ML-r2SCAN+rVV10 with HSE06 band edges predicts that a cubic TaN(100) contact on MgBr₂(0001), fit 2 (remark: this method failed a lab check) has an electron barrier of 0.28 eV.
ML-r2SCAN+rVV10 with HSE06 band edges predicts that a NiTe₂(0001) contact on Cu₂SnS₃(010) (remark: this method failed a lab check) has an electron barrier of -0.01 eV.
ML-r2SCAN+rVV10 with HSE06 band edges predicts that a VN(100) contact on MgGeN₂(010) (remark: this method failed a lab check) has an electron barrier of 1.74 eV.
ML-r2SCAN+rVV10 with HSE06 band edges predicts that Fd-3m YNi2(110) on F-43m AlSb(110) (remark: this method failed a lab check) has an electron barrier of 0.93 eV.
ML-r2SCAN+rVV10 with HSE06 band edges predicts that an YPt₃(111) contact on Ba₃As₂O₈(0001) (remark: this method failed a lab check) has an electron barrier of 1.50 eV.
ML-r2SCAN+rVV10 with HSE06 band edges predicts that an Ir(110) contact on 4H SiC(11-20), fit 2 (remark: this method failed a lab check) has an electron barrier of 1.81 eV.
ML-r2SCAN+rVV10 with HSE06 band edges predicts that Fd-3m Pd13Te3(100) on R-3 MgPdF6(21-3-2) (remark: this method failed a lab check) has an electron barrier of 0.68 eV.
ML-r2SCAN+rVV10 with HSE06 band edges predicts that a hexagonal YSi₂(10-10) contact on SrGd₂O₄(100) (remark: this method failed a lab check; 4f levels left out) has an electron barrier of 2.04 eV.
ML-r2SCAN+rVV10 with HSE06 band edges predicts that a LaSb(100) contact on AgGaTe₂(110) (remark: this method failed a lab check) has an electron barrier of 0.52 eV.
ML-r2SCAN+rVV10 with HSE06 band edges predicts that Pm-3m SrMg(100) on F-43m BeS(110) (remark: this method failed a lab check) has an electron barrier of 0.98 eV.
ML-r2SCAN+rVV10 with HSE06 band edges predicts that P-6m2 WC(10-10) on P63/mmc CaIn2P2(0001) (remark: this method failed a lab check) has an electron barrier of 1.05 eV.
ML-r2SCAN+rVV10 with HSE06 band edges predicts that an Ag(100) contact on CuCrO₂(1-102) (remark: this method failed a lab check) has an electron barrier of 1.66 eV.
ML-r2SCAN+rVV10 with HSE06 band edges gives a LaZn(110) contact on hexagonal GaN(10-10) (remark: this method failed a lab check) an electron barrier of 1.06 eV.
ML-r2SCAN+rVV10 with HSE06 band edges predicts that a TiRu(110) contact on TiO₂(112) [I4₁/amd] (remark: this method failed a lab check) has an electron barrier of 0.23 eV.
ML-r2SCAN+rVV10 with HSE06 band edges gives a WN(0001) contact on Th₃N₄(0001) (remark: this method failed a lab check) an electron barrier of 0.74 eV.
ML-r2SCAN+rVV10 with HSE06 band edges gives P4/mbm Mo3B2(110) on R-3m RbLaO2(10-14), fit 2 (remark: this method failed a lab check) an electron barrier of 1.36 eV.